Crystal & Functional & Valence band step from CrCl$_3$ to AlSb [eV] \\
\hline
zinc-blende AlSb (110) on top of rhombohedral CrCl$_3$ (0001) & ML-r2SCAN+rVV10 with HSE06 band edges & 2.92 \\